crystal & space group & case & functional & remark & result \\
\hline
nickel gallium carbide (Ni4Ga3C) & R3, #146 & (10-11) surface & ML-r²SCAN & - & surface energy per unit area 1.44 J m⁻² \\
intermetallic Ti4TaIr5 & P4/mmm, #123 & (102) surface & ML-RPBE & - & RPBE adsorption energy of H -0.68 eV \\
SnSrOPo & Pnma, #62 & - & ML-r2SCAN and r2SCAN+rVV10 & - & low-frequency dielectric constant 25.0 \\
Ti3Pd5 on top of CdS(10-10) & - & - & ML-r²SCAN & - & specific interface energy γ_i 0.05 J m⁻² \\
Fm-3m PbSe(100) covered by F-43m YNiBi(110) & - & - & ML-r2SCAN+rVV10 with HSE06 band edges & - & valence-band offset (YNiBi minus PbSe) 0.75 eV \\
P42/mnm ZnF2(110) on P-43m Cu3VS4(110) & - & - & ML-r2SCAN+rVV10 with HSE06 band edges & - & valence-band offset (ZnF2 minus Cu3VS4) -4.27 eV \\
intermetallic ZrPdPt4 & Cmcm, #63 & - & ML-r²SCAN & - & G-modulus 82 GPa \\
magnesium manganese sulfide (Mg2MnS3) & Cc, #9 & - & ML-r2SCAN+rVV10 & - & effective mass of holes 3.6 m_e \\
Ga2AgAsSe2 & I-4m2, #119 & Ni_Ga defect & ML-HSE & further charges may be stable & (+1/0) CTL above the VBM 0.01 eV \\
Nb3Ir on top of c-BN(110) & - & - & ML-r2SCAN with HSE06 band edges & this method failed a lab check & n-type barrier height 2.90 eV \\
C49-structured HfSi2(101)–TiAl(101) interface & - & - & ML-r2SCAN+rVV10 & this method failed a lab check & separation work 3.19 J m⁻² \\
copper aluminum selenide (CuAlSe2) & P4_2/m, #84 & Sb_Se defect & ML-r2SCAN+rVV10 with HSE06 band edges & further charges may be stable & (0/-1) CTL above the VBM 1.37 eV \\
lanthanum zirconium nitride (LaZr3N4) & Pm-3m, #221 & neutral V_Zr defect, Zr-rich chemical potentials & ML-r²SCAN & - & formation energy 2.18 eV \\
Nb3Pb on ZnO(10-10) & - & - & ML-r2SCAN with HSE06 band edges & this method failed a lab check & n-type barrier height -0.10 eV \\
amorphous SiO2/HfO2 with a dipole layer of Ge oxide (10.9×10¹⁴ cations/cm²) & - & - & ML-r²SCAN & a learned potential made the glass; this method failed a lab check; the HfO2 is largely crystalline & ΔV_th -0.060 V \\
TcO2Pt & Cmcm, #63 & - & ML-GGA-PBEsol & - & estimated VBM–CBM gap 0.00 eV \\
strontium mercury titanium oxide (Sr3HgTi4O12) & P2_1/m, #11 & - & ML-r2SCANh & - & heat of formation -3.12 eV/atom \\
intermetallic V2RhGa & F-43m, #216 & - & ML-r2SCAN, quasi-harmonic to first order & - & r²SCAN orientation-averaged coefficient of linear thermal expansion at 300 K 9.4 10⁻⁶/K \\
sodium titanium fluoride (NaTiF5) & C2/c, #15 & - & ML-r²SCAN & - & electron effective mass m* 9.3 m_e \\
Mg2Ge7O16 & P-4b2, #117 & - & ML-HSE & without LO-TO splitting & ω_max(Γ) 910 cm-1 \\
Na5SiO3N & P21/m & - & ML-r²SCAN & - & electron effective mass m* 0.44 m_e \\
amorphous As18Se82 (at.%) & - & - & ML-r2SCAN+rVV10 & a learned potential made the glass & tensile modulus 12.6 GPa \\
molybdenum tantalum oxide (MoTa2O6) & P4_2/mnm, #136 & - & ML-r²SCAN & - & heat of formation -2.68 eV/atom \\
intermetallic YCuPt4Ga2 & Pbam, #55 & - & ML-r²SCAN & - & G-modulus 56 GPa \\
Pm-3m Ti3AlC(111) with a P-4m2 InGaP2(112) [zincblende (110)] overlayer & - & - & ML-r2SCAN+rVV10 & this method failed a lab check & ideal work of separation (W_sep) 2.97 J m⁻² \\
Li3BS3 & Pnma & As on S's site & ML-HSE & further charges may be stable & (0/-1) CTL above the VBM 2.20 eV \\
intermetallic InGaNiRu & P4/mmm, #123 & (101) surface & ML-r²SCAN & - & surface energy per unit area 1.50 J m⁻² \\
zirconium gallium oxide (Zr3GaO) & Cmcm, #63 & (130) surface & an ML model of the study of adsorption in HSE06+D4 (starting from r2SCAN's structures) & - & HSE06-D4 adsorption energy of H2O -1.30 eV \\
vanadium hafnium silicide (V5HfSi2) & P-4m2, #115 & - & ML-r²SCAN & - & Drude plasma energy ħΩ_p 2.68 eV \\
AgTlGeS2 & C2/m & - & ML-r2SCAN+rVV10 & - & estimated VBM–CBM gap 0.65 eV \\
intermetallic Sc9Pt4Au2 & Cmce, #64 & - & ML-r²SCAN & - & K_0 106 GPa \\
Si0.875Ge0.0625Sn0.0625/GaP0.875Sb0.125 on GaAs(001) & - & - & ML-HSE06 with spin–orbit coupling & this method failed a lab check & conduction-band offset (GaP0.875Sb0.125 minus Si0.875Ge0.0625Sn0.0625) 0.53 eV \\